Formula & Method & Remark & n-type SBH [eV] \\
\hline
Im-3m niobium (110) contact to Fd-3m zinc thioaluminate (111) & ML-r2SCAN+rVV10 with HSE06 band edges & this method failed a lab check & 0.8 \\
I4/mmm Y$_{2}$BiO$_{2}$ (103) contact to F-43m yttrium platinum antimonide (110) & ML-r2SCAN+rVV10 with HSE06 band edges & this method failed a lab check & 0.8 \\